BaLa2Si2 [P4/mbm]
functional: ML-r²SCAN
opaque-surface solar absorptance α_sol: 50.5 %

Ti4GeC2As [P-6m2]
functional: ML-r²SCAN
opaque-surface solar absorptance α_sol: 46.1 %

Hf6Ti4Cu24P5Au16 [P-31m]
functional: ML-r²SCAN
opaque-surface solar absorptance α_sol: 40.5 %

NiSbAsTe [R-3m]
functional: ML-r²SCAN+rVV10
opaque-surface solar absorptance α_sol: 42.3 %

Sr2Al7Si [P-4m2]
functional: ML-r²SCAN
opaque-surface solar absorptance α_sol: 38.3 %

CaPdZn [P-62m]
functional: ML-r²SCAN
opaque-surface solar absorptance α_sol: 30.8 %

La3Au2In7 [R-3m]
functional: ML-r²SCAN
opaque-surface solar absorptance α_sol: 38.1 %

Sr4RhMgZn2 [P-6m2]
functional: ML-r²SCAN+rVV10
opaque-surface solar absorptance α_sol: 34.8 %